Learned estimates of DFT results (not first-principles results)

Formula; Method; Remark; Young's modulus of elasticity [GPa]
amorphous B26Cu55Nb19; ML-r2SCAN; "a learned potential made the glass; the modulus is about 15% above a fully relaxed glass's"; 143
amorphous Ca8Co86Mg6; ML-r2SCAN; "a learned potential made the glass; the modulus is about 15% above a fully relaxed glass's"; 109
amorphous Bi0.68Si0.21Ge0.11O1.66; ML-r2SCAN+rVV10; a learned potential made the glass; 51.0
amorphous K17Se69Te14; ML-r2SCAN+rVV10; a learned potential made the glass; 15.2
amorphous Ag8Ge10Sb38Te44; ML-r2SCAN+rVV10; a learned potential made the glass; 26.4
amorphous Ti63B31W6; ML-r2SCAN; "a learned potential made the glass; the modulus is about 15% above a fully relaxed glass's"; 168
amorphous B54C12N34 (2.961 g/cm3); ML-r2SCAN+rVV10; a learned potential made the glass; 500
amorphous Si11Se44Te45; ML-r2SCAN+rVV10; a learned potential made the glass; 15.7
amorphous Fe71P17Cr12; ML-r2SCAN; "a learned potential made the glass; the modulus is about 15% above a fully relaxed glass's"; 143
amorphous Nb69Ni31 oxide; ML-r2SCAN+rVV10; a learned potential made the glass; 77
amorphous Zr0.83Al0.17O1.915; ML-r2SCAN+rVV10; a learned potential made the glass; 142
amorphous Bi0.53Te0.47O1.735; ML-r2SCAN+rVV10; a learned potential made the glass; 41.2
amorphous Ba0.56Ti0.44O1.44; ML-r2SCAN+rVV10; a learned potential made the glass; 53
amorphous Ge11Sb8Te62Se19; ML-r2SCAN+rVV10; a learned potential made the glass; 18.7
amorphous La0.61Na0.26Bi0.13O1.24; ML-r2SCAN+rVV10; a learned potential made the glass; 59
amorphous Al0.81Si0.11Mg0.08O1.515; ML-r2SCAN+rVV10; a learned potential made the glass; 145